compound, symmetry, method, birefringence at 589 nm
Co2GeS4, I-42m, ML-r2SCAN+rVV10 shifted to the HSE06 gap, 0.100
Sc2Ag3BiS6, C2/m, ML-r2SCAN shifted to the HSE06 gap, 0.34
AgHg(BF4)F2, P21, ML-r2SCAN shifted to the HSE06 gap + spin-orbit coupling, 0.092
YLaO2Se, P4mm, ML-r2SCAN shifted to the HSE06 gap, 0.078
FrRb2LiO2, Pnnm, ML-r2SCAN+rVV10 shifted to the HSE06 gap, 0.060
Na3Li3Mo2WO12, P3m1, ML-r2SCAN shifted to the HSE06 gap, 0.032
Li2YPuSe4, P2/m, ML-r2SCAN+rVV10 shifted to the HSE06 gap, 0.33
TlKNpF6, P-31c, ML-r2SCAN+rVV10 shifted to the HSE06 gap, 0.028
Sr2Zr4Sc4AsO18, P3, ML-r2SCAN shifted to the HSE06 gap, 0.088
NaSr2Mg2O2F5, I4/mmm, ML-r2SCAN+rVV10 shifted to the HSE06 gap, 0.025
Cs2PaAt5Cl, I4mm, ML-r2SCAN+rVV10 shifted to the HSE06 gap, 0.029
tantalum(V) fluoride (TaF5), Pmc2_1, ML-r2SCAN+rVV10 shifted to the HSE06 gap, 0.041
TbAgS2, P2/m, ML-r2SCAN shifted to the HSE06 gap, 0.116
C16H13NO7Zn, P-1, ML-r2SCAN+rVV10 shifted to the HSE06 gap, 0.55
PbAlIO6, P312, ML-r2SCAN+rVV10 shifted to the HSE06 gap, 0.0198
ordered K0.5Li0.5ZnAs, P-3m1, ML-r2SCAN+rVV10 shifted to the HSE06 gap, 0.68
Cd2PbSiP4, I-4, ML-r2SCAN shifted to the HSE06 gap, 0.169
RbAgCoCl4, I-4, ML-r2SCAN+U+rVV10 shifted to the HSE06 gap, 0.037
MnMoF6, P-1, ML-r2SCAN+U shifted to the HSE06 gap, 0.091
Li3Cd8VS12, P-4, ML-r2SCAN shifted to the HSE06 gap, 0.066
CsGdMgS3, Cmcm, ML-r2SCAN+rVV10 shifted to the HSE06 gap, 0.102
ordered ZnSe0.5S0.5, Cm, ML-r2SCAN shifted to the HSE06 gap, 0.0073
PdRuF6, R-3, ML-r2SCAN shifted to the HSE06 gap, 0.248
BaSc2S4, Pnma, ML-r2SCAN shifted to the HSE06 gap + spin-orbit coupling, 0.101